Estimated by a model fitted to DFT

| Formula | Theory | Remark | Work of separation (WoS) [J/m2] |
|---|---|---|---|
| TiAl3(101) (I4/mmm)/Sb2Te2Se(0001) (R-3m) stack | surrogate r2SCAN+rVV10 | this method failed a lab check: work of separation | 1.6 |
| PtCoO2(0001) (R-3m)/CrB4(001) (Pnnm) stack | surrogate r2SCAN+rVV10 | - | 6.1 |
| Ta5Ge3(110) (I4/mcm)/V3Sb(100) (Pm-3n) stack | surrogate r2SCAN+rVV10 | - | 4.3 |
| Nb3Ge(100) (Pm-3n)/Cu3Au(110) (Pm-3m) stack | surrogate r2SCAN+rVV10 | - | 3.8 |
| I41md NbAs(001) on Pmc21 AlInN2(110) [wurtzite (10-10)] | surrogate r2SCAN+rVV10 | this method failed a lab check: work of separation | 3 |
| Cmcm YGe3(010) on P-43m Cu3TaSe4(100) | surrogate r2SCAN+rVV10 | this method failed a lab check: work of separation | 1.7 |
| NdGa2(10-12) (P6/mmm)/Au(100) (Fm-3m) stack | surrogate r2SCAN+rVV10 | - | 2.7 |
| Au(110) (Fm-3m)/K3Sb(10-10) (P63/mmc) stack | surrogate r2SCAN+rVV10 | this method failed a lab check: work of separation | 1.3 |
| WB2(10-12) (P63/mmc)/Ag2F(10-10) (P-3m1) stack | surrogate r2SCAN+rVV10 | - | 2.2 |
| TaAs2(10-1) (C2/m)/Cr2O3(0001) (R-3c) stack | surrogate r2SCAN+rVV10 | this method failed a lab check: work of separation | 0.8 |
| CaZnF4(001) (I41/a)/K3OI(100) (Pm-3m) stack | surrogate r2SCAN+rVV10 | - | 1.7 |
| LaZn5(0001) (P6/mmm)/MgF2(101) (P42/mnm) stack | surrogate r2SCAN+rVV10 | this method failed a lab check: work of separation | 0.8 |